Estimates, from a fitted model

For each compound: ML-estimated thermal conductivity λ [W/(m K)]; ML-estimated Debye θ [K]; ML-estimated rigidity modulus [gigapascals]; ML-estimated volume per atom [Å³]; ML-estimated highest optical mode frequency [wavenumbers]
Hf2.1Tm0.9Rh: 9.5 176 25.5 21.3 195
Zn2GeS4: 3.53 317 26.6 21.1 401
YH5Ge2O8: 2.41 429 29.4 10.52 2378
LiLaSn2O6: 3.83 482 75 12.42 757
Hg0.99Be0.01Te: 1.60 138 14.5 33.4 176
Tl6AgTe2I15: 0.280 100 6.7 39.4 159
Ge2Bi1.3Pr0.7Te5: 0.53 167 18.4 30.7 194
Mg2Si0.25Ge0.75O4: 5.3 665 80 10.43 893
CsBaNdSe3: 1.17 181 17.9 35.0 173
MgMnTa2Te7: 1.04 173 20.2 27.6 251
Au0.0244Cu0.5856Ga0.625P0.385Mo2: 9.6 354 90 14.30 409
MgSi0.25Ge0.75N2La0.02O0.03 (Pna21): 11.0 695 92 11.59 901
SrAl12O19 (strontium hexaaluminate): 7.7 856 120 9.26 891
Rb2SnF6: 2.34 218 12.5 16.94 563
Zr0.7Ti4.3Sn3: 3.67 343 59 19.29 310
YSc3B4O12: 7.7 629 65 10.65 1344